Estimates from a network trained on simulations (not first-principles results)

compound & symmetry & method & Drude plasma frequency [eV] \\
\hline
Mn$_{4}$RhAu$_{3}$ & #166 & ML-r²SCAN & 4.6 \\
CuPd$_{3}$Se$_{6}$ & #146 & ML-r²SCAN & 2.8 \\
C22H16NaV2O8Tc8 & P-1 & ML-r2SCAN+rVV10 & 0.7 \\
V3Nb4Zn & P4/mmm & ML-r²SCAN & 4.3 \\
Nb$_{8}$V$_{12}$NiPt$_{3}$ & #20 & ML-r²SCAN & 2.5 \\
Ba$_{3}$Sr$_{2}$Ca$_{4}$ & #12 & ML-r²SCAN & 1.6 \\
BaMg2Sn4 & Immm & ML-r²SCAN & 4.1 \\
Er2InNi8W3 & P4/mbm & ML-r²SCAN & 2.7 \\